A fitted model's guesses for known or invented materials (not simulated directly).

Calculations on K2CuS2 (space group Immm) with ML-r2SCAN and r2SCAN+rVV10 yield a vibrational part of the static dielectric constant of 2.97. Calculations on orthorhombic AgLa3O7 (space group C2221, No. 20) with ML-r2SCAN+U and HSE06 yield a vibrational part of the static dielectric constant of 15.7. With ML-DFT (r2SCAN), we obtain for Pb3ZrSi2O9 (space group Pmm2) a vibrational part of the static dielectric constant of 37.1. Calculations on monoclinic IrVSr2O6 (space group C2/m, No. 12) with ML-r2SCAN+U and HSE06 yield a vibrational part of the static dielectric constant of 24.7. With ML-r2SCAN and r2SCAN+rVV10, we obtain for monoclinic AgLaTeSe (space group P21, No. 4) a vibrational part of the static dielectric constant of 8.6. Calculations on Nd5Ru2O12 (space group C2/m) with ML-r2SCAN and HSE06 yield a vibrational part of the static dielectric constant of 11.0. With ML-r2SCAN+U and HSE06, we obtain for orthorhombic GaAlZnO4 (space group Imma, No. 74) a vibrational part of the static dielectric constant of 6.1. With ML-DFT (r2SCAN), we obtain for monoclinic TaON (space group P2, No. 3) a vibrational part of the static dielectric constant of 22.3. With ML-DFT (r2SCAN), we obtain for rhombohedral CsZn2BO3F2 (space group R32, No. 155) a vibrational part of the static dielectric constant of 3.58. With ML-r2SCAN and r2SCAN+rVV10, we obtain for orthorhombic Ba9MnTe6Pt2 (space group Immm, No. 71) a vibrational part of the static dielectric constant of 6.8. Calculations on tetragonal NdSbO4 (space group I41/amd, No. 141) with ML-DFT (r2SCAN) yield a vibrational part of the static dielectric constant of 6.2. With ML-DFT (r2SCAN), we obtain for tetragonal Be3MgO4 (space group I-42m, No. 121) a vibrational part of the static dielectric constant of 4.25. Calculations on monoclinic V2HfSrO8 (space group C2/m, No. 12) with ML-DFT (r2SCAN) yield a vibrational part of the static dielectric constant of 10.4. With ML-r2SCAN and r2SCAN+rVV10, we obtain for orthorhombic Sr4Rb4SeBr6Cl10 (space group Imma, No. 74) a vibrational part of the static dielectric constant of 4.55. With ML-DFT (r2SCAN), we obtain for triclinic Nb8Gd2Sr2Te2O29 (space group P-1, No. 2) a vibrational part of the static dielectric constant of 24.4. With ML-DFT (r2SCAN), we obtain for tetragonal CuAcOTe (space group P4/nmm, No. 129) a vibrational part of the static dielectric constant of 11.0.